Output of a DFT surrogate for real and hypothetical materials:

Calculations on Ba3Mg2 (space group I4/mmm) with ML-r²SCAN yield a longitudinal wave velocity of 2.76 km s⁻¹.
Calculations on Ga2 Pd3 Sn2 (space group C2/m) with ML-r²SCAN (remark: probably metallic, and in good metals electrons carry most of the heat) yield a minimal lattice thermal conductivity (k_min) of 0.614 W m-1 K-1.
Calculations on Cr1 Mn2 O6 Sb1 (space group P2_1/c) with ML-r2SCAN+U and HSE06 yield a R (below E_g) of 0.128.
Calculations on melt-quenched amorphous Fe-B-Ge (10 at.% B and 5 at.% Ge, balance Fe) with ML-r²SCAN (remark: a learned potential made the glass) yield an average CN of 12.4.
Calculations on La1 Mn1 O5 Sr1 (space group C2/c) with ML-r2SCAN+U shifted to the HSE06 gap yield a direct absorption onset at α = 1 μm⁻¹ of 2.63 eV.
Calculations on Co1 Cs2 H6 Na1 (space group P-3m1) with ML-r2SCAN shifted to the HSE06 gap yield a real refractive index (589 nm) of 1.74.
With ML-r²SCAN, we obtain for HfZr5Sn2Rh7 (space group C2/m) a smallest intraband plasma frequency of 1.99 eV.
With ML-r²SCAN, we obtain for SrSc2Sn2O (space group P4/mmm) a crystal density of 5.22 g/cc.
Calculations on Al2 Co5 La2 Ru1 Te1 (space group Cm) with ML-r²SCAN yield a small-sphere absorption in water over the 700–1350 nm range of 4.63 μm²/μm³.
Calculations on Ga1 Mo1 P1 (space group P3_212) with ML-r²SCAN yield a largest principal plasma frequency of 1.87 eV.
With ML-r2SCAN+rVV10, we obtain for AlSbSe3 (space group P-31m) (at 300 K) a phonon thermal conductivity parallel to c of 0.87 W m-1 K-1.
Calculations on Ba1 Br6 Sn2 (space group P2_1) with ML-rev-vdW-DF2 yield an estimated smallest direct band-gap energy E_g,dir of 2.49 eV.